Approximate values from a learned model for possibly hypothetical materials:

Q: What does ML-r2SCAN+rVV10 give for the NbS2–ML PbI2 interface?
A: The unrelaxed work of separation W_sep is 0.20 J m⁻².

Task: estimate the ML-r2SCAN with HSE06's shift result for glassy Al0.62La0.21Hf0.17Ox (remark: a learned potential made the glass; this method failed a lab check).
Answer: estimated Tauc gap 5.99 eV

Q: What does ML-r2SCAN+rVV10 with HSE06 band edges give for P63/mmc BN(0001) on Fm-3m BaTe(100)?
A: The band offset VBM(BN) − VBM(BaTe) is -2.36 eV.

Task: estimate the ML-r2SCAN+rVV10 result for monoclinic Be2GeSnN4 [Pc].
Answer: estimated band-gap energy 2.91 eV

Task: estimate the ML-r2SCAN result for tetragonal Hf4ZrZn5(210) [P4/mmm].
Answer: E_surf 2.09 J m⁻²

Task: estimate the ML-r2SCAN+rVV10 result for PuNi3-type YNi3(0001).
Answer: workfunction 3.06 eV

Task: estimate the ML model of a dielectric-dependent hybrid+SOC result for β-Al1.25In0.25Ga0.5O3/β-Al1.5Ga0.5O3 on β-AlGaO3(010) (remark: this method failed a lab check).
Answer: band offset CBM(β-Al1.5Ga0.5O3) − CBM(β-Al1.25In0.25Ga0.5O3) 0.84 eV

Task: estimate the ML-HSE06+SOC result for the Ga0.875Al0.125P/AlAs heterojunction, pseudomorphic on ZnSe(001) (remark: this method failed a lab check).
Answer: band offset VBM(Al0.125Ga0.875P) − VBM(AlAs) 0.18 eV

Task: estimate the ML-HSE06 result for cubic Ga3BP4(210) [P-43m] (from the bulk band edges).
Answer: ionization potential (IP) 5.39 eV

Task: estimate the ML-r2SCAN+rVV10 result for hexagonal Ca(SH)Cl [P63mc] (remark: without LO-TO splitting).
Answer: maximum zone-center phonon frequency (no LO-TO splitting) 2494 cm-1

Q: What does ML-r2SCAN with HSE06 band edges give for a NbRh3/AlN(000-1) Schottky contact (remark: this method failed a lab check)?
A: The barrier height ΦBn is 2.31 eV.

Task: estimate the ML-r2SCAN result for the (203) surface of Lu4HfTiCr4N10 [Pca21].
Answer: E_surf 1.86 J m⁻²